Rough figures, taken from calculations and perturbed at random.

In the case of CuZn(110) on an YVO4(110) substrate (remark: this method failed a lab check: a work of adhesion's change between two substrates), the work of separation from approximate r2SCAN+rVV10 is 0.6 J m⁻².
Result for β-Co(111)/trigonal La2O3(0001) (remark: this method failed a lab check: work of separation), approximate r2SCAN+rVV10 level, work of separation: 1.53 J m⁻².
For reference, the approximate r2SCAN+rVV10 work of separation for NiAl(110) on a LaOCl(001) substrate (remark: this method failed a lab check: a work of adhesion's change between two substrates) is about 0.2 J m⁻².
With exchange and correlation described by approximate r2SCAN+rVV10, the work of separation for Al(001) on Mo2C(110) (ζ-Fe2N structure) (remark: this method failed its lab check) is 3.94 J m⁻².
Density functional theory with approximate r2SCAN+rVV10 puts the work of separation for Ni(111) on a ZrN(001) substrate at about 3.24 J m⁻².
The work of separation that approximate r2SCAN+rVV10 assigns to Ag(111) on a BaF2(111) substrate (remark: this method failed a lab check: a work of adhesion's change between two substrates) is about 0.86 J m⁻².
The work of separation for orthorhombic CoAsS(010)/cubic ZnSe(100), according to approximate r2SCAN+rVV10, is about 0.76 J m⁻².
Here the work of separation for hexagonal Cd(0001)/cubic TaN(100) is given by approximate r2SCAN+rVV10 as 1.36 J m⁻².
The short answer is that the approximate r2SCAN+rVV10 work of separation for monoclinic InTaO4(010)/cubic C(100) is about 2.58 J m⁻².
The approximate r2SCAN+rVV10 number for the work of separation of Fm-3m NaCl(110) on Pnma Bi2S3(100) is about 0.28 J m⁻².
If approximate r2SCAN+rVV10 is used for Pm-3m TiTc(110) on P-4m2 InGaSb2(100) [zincblende (110)] (remark: this method failed a lab check: work of separation), the resulting work of separation is 2.4 J m⁻².
The value we adopt for the approximate r2SCAN+rVV10 work of separation of hexagonal Cd(0001)/α-Ga(100) is about 1.32 J m⁻².
In approximate r2SCAN+rVV10, the work of separation associated with polar orthorhombic ZrO2(210)/rhombohedral CaCO3(10-11) is about 2.0 J m⁻².
